Machine-learning estimates, not calculations

The oxygen–carbon complex (O_i–C_Ga) in alpha-gallium(III) nitride was studied in ML-HSE06 hybrid DFT, where its association energy (positive means attraction) for (C_Ga–O_i)[-] formed from C_Ga[+] + O_i[2-] equals 2.44 eV.

Within ML-estimated HSE06 hybrid DFT, the copper–lithium complex (Cu_i–Li_Hf) in m-hafnium dioxide is found to have an association energy (positive means attraction) for Fermi level at the host's own trapped hole's level of 0.36 eV.

Within surrogate HSE06 hybrid DFT, the yttrium–silicon complex (Y_Al–Si_O) in alpha-aluminium oxide is found to have an association energy (positive means attraction) for Fermi energy at mid-gap of 0.52 eV.

Zr on Mg's site next to interstitial F in MgO (space group Fm-3m) was studied in ML-HSE06 hybrid DFT, where its association energy (positive means attraction) for (Zr_Mg–F_i)[+] formed from Zr_Mg[2+] + F_i[-] equals 1.17 eV.

The silicon–iron complex (Si_Zn–Fe_Zn) in indium gallium zinc oxide (InGaZnO4) (space group P2/m) (chemically ordered alloy) was studied in surrogate HSE06 hybrid DFT, where its association energy (positive means attraction) for neutral pair from neutral constituents equals 0.13 eV.

The carbon–aluminum complex (C_i–Al_Zn) in wurtzite zinc(II) oxide was studied in ML-estimated HSE06 hybrid DFT, where its association energy (positive means attraction) for (Al_Zn–C_i)[3+] formed from Al_Zn[+] + C_i[2+] equals -1.2 eV.

Within ML-estimated HSE06 hybrid DFT, the lithium–gallium complex (Li_i–Ga_O) in monoclinic gallia is found to have an association energy (positive means attraction) for (Ga_O–Li_i)[4+] formed from Ga_O[3+] + Li_i[+] of -0.87 eV.

Within ML-estimated HSE06 hybrid DFT, the phosphorus–lutetium complex (P_In–Lu_In) in ZB indium(III) phosphide is found to have an association energy (positive means attraction) for (Lu_In–P_In)[+] formed from Lu_In[0] + P_In[+] of 0.16 eV.